{"formula": "CaLa2Zn6", "sg": "F222", "xc": "ML-r2SCAN", "formation energy from the elements [eV per atom]": -0.32}
{"formula": "Sr2MgMoO6", "sg": "P21/c", "xc": "ML-r2SCAN", "remark": "without LO-TO splitting", "highest phonon wavenumber at q = 0 (without LO–TO splitting) [1/cm]": 823}